According to ML-r2SCAN+rVV10 with HSE06 band edges, W(110) on a matlockite-structured LaOBr(001) substrate has a Schottky barrier Φ_n of 1.36 eV.
At the ML-DFT (r2SCAN) level, a film of LaIr₅ on AlGaN₂(0001̄) shows an interfacial energy γ of 0.63 J/m².
According to ML-DFT (r2SCAN), LaRh₂Si [R3̄m, No. 166] has a room-temperature resistivity of 28.5 μΩ cm.
At the ML-DFT (r2SCAN) level, Co as a dilute alloying solute in tin [I4₁/amd, No. 141] shows an enthalpy of solution from the pure element of 1.30 eV.
At the ML-DD-RSH-CAM level, S on the F site (S_F) in CsF₆HfLi [P3̄1c, No. 163] (remark: further charges may be stable) shows a (1+/0) charge transition level above the VBM of 6.41 eV.
According to ML-r2SCAN+rVV10, Rh(001) on B-ended Mo2B(001) (CuAl2 structure) (remark: this method failed a lab check) has an interface separation energy of 5.35 J/m².
According to ML-r2SCAN+rVV10 with HSE06 band edges, Cl on the Te site (Cl_Te) in Ag₂SnTe₄Zn [I4̄, No. 82] (in the growth environment that most promotes this defect) (remark: further charges may be stable) has a formation energy (E_F = E_g/2) of 1.14 eV.
At the ML-r2SCAN+rVV10 level, Fm-3m KI(100) on Fd-3m Ge(100) (remark: this method failed a lab check) shows a work of separation per unit area of 0.34 J/m².
At the ML-DFT (r2SCAN) level, USiO [P4/nmm] shows a bulk modulus of 115 GPa.
According to ML-DFT (r2SCAN), a stack with a mixed oxide of gallium (50%) and technetium (50%) between amorphous SiO₂ and amorphous HfO₂ (remark: a learned potential made the glass; this method failed a lab check; the HfO2 is largely crystalline) has a V_t shift of -0.064 V.
At the ML-r2SCAN+rVV10 with HSE06 band edges level, HgF₂(110) (Fm3̄m) on top of Ca₃V₂O₈(011̄2) (R3̄m) shows a valence band offset (film relative to the substrate) of -0.86 eV.
According to ML-DFT (r2SCAN), Ga/Fe site exchange in Cu₂Fe₃Ga₃Pt₃Ru [C2, No. 5] (charge: 0) has a total energy change on exchanging the positions of two nearby atoms of 0.05 eV.
According to ML-r2SCAN+rVV10 with HSE06 band edges, CaMoO₄(101) (I4₁/a) on top of La₂TiO₅(001) (Pnma) has a valence band offset (film relative to the substrate) of -0.74 eV.
At the ML-DFT (r2SCAN) level, amorphous W₀.₅₆Y₀.₄₄ alloy (remark: a learned potential made the glass) shows an energy of formation ΔE_f of 0.41 eV per atom.
At the ML-GW (G0W0 from r2SCAN) level, Ca₆S₈Zr [Fm3̄m, No. 225] shows an estimated band gap E_g of 3.98 eV.
At the ML-r2SCAN+rVV10 level, Bi(0001) on a scheelite-structured CaWO₄(112) substrate (remark: this method failed a lab check) shows an interface separation energy of 0.31 J/m².
At the ML-HSE06+SOC level, Hg0.625Cd0.375S/In0.1875Ga0.8125Sb on GaSb(110) (remark: this method failed a lab check) shows a valence band offset (first layer relative to the second layer) of -1.30 eV.
At the ML-DFT (r2SCAN) level, a film of CuSe₂ on Si(100), with segregated Pt shows an interfacial energy γ of -0.22 J/m².
According to ML-DFT (r2SCAN), CrOs₃Sn₃V₂₄Zn₃ [P1, No. 1] has a room-temperature resistivity of 142 μΩ cm.
According to ML-DFT (r2SCAN), the (10-2) surface of NiCu [P21/m] has an E_vac − E_F of 4.79 eV.
At the ML-r2SCAN+rVV10 level, BRh₂SbTe₅ [R3m, No. 160] shows an estimated band gap E_g of 0.00 eV.
At the ML-HSE06+SOC level, Zn₀.₉₃₇₅Mg₀.₀₆₂₅S₀.₉₃₇₅Te₀.₀₆₂₅/HgMgS (Hg fraction 0.0625), (001) orientation, at the in-plane lattice constant of ZnSe (remark: this method failed a lab check) shows a valence band offset (first layer relative to the second layer) of 1.15 eV.
At the ML-DFT (r2SCAN) level, MoSiAs2S2 [P3m1] shows an optical dielectric constant calculated with r2SCAN of 11.0.
According to ML-r2SCAN+rVV10, Cl₆Cu₂Pt [R3̄, No. 148] has a shear modulus G of 12.4 GPa.